Rough figures, taken from calculations and perturbed at random.

Here the mean segregation energy ΔE<sub>seg</sub> per point defect for Mo Σ3(112) GB + C_i (site 2, 3× cell) is given by approximate DFT-r2SCAN as about -1.61 eV.
In approximate DFT-r2SCAN, the mean segregation energy ΔE<sub>seg</sub> per point defect associated with Mo Σ3(110) twist GB with N_i at site 2 is -1.25 eV.
Approximate r2SCAN (Ansatz, relaxing) predicts the mean segregation energy ΔE<sub>seg</sub> per point defect for the Ru (10-13) GB decorated with S on the dilated substitutional site to be -1.1 eV.
Using approximate r2SCAN+rVV10 (VASP, on a learned potential's structure, mesh ang: 32), we find that the mean segregation energy ΔE<sub>seg</sub> per point defect for a Σ5 twist (100) grain boundary in Cu with S in hole 2 and S in hole 3 and C for its roomy atom and its tight atom taken out is -0.44 eV.
For a Σ5(310) grain boundary in Mo with C in hole 1 and C for its tight atom, the mean segregation energy ΔE<sub>seg</sub> per point defect expected from approximate LDA (VASP, on a learned potential's structure, mesh ang: 48) is about -2.0 eV.
Next is a (10-11) grain boundary in Ru with O in hole 3, where approximate DFT-r2SCAN puts the mean segregation energy ΔE<sub>seg</sub> per point defect at -0.33 eV.
We report the approximate DFT-r2SCAN mean segregation energy ΔE<sub>seg</sub> per point defect for Σ7(123) Mo GB (form 2) + C_i (site 1) + C_Mo (tight site) as -2.10 eV.
With the approximate r2SCAN+rVV10 (Ansatz, mesh ang: 32) functional, the mean segregation energy ΔE<sub>seg</sub> per point defect for a Σ5 twist (100) grain boundary in Co with F in hole 3 and N for its roomy atom and B for its tight atom works out to about -1.02 eV.
When the Ru (10-11) GB decorated with S on the dilated substitutional site is treated with approximate DFT-r2SCAN, the mean segregation energy ΔE<sub>seg</sub> per point defect is about -0.7 eV.
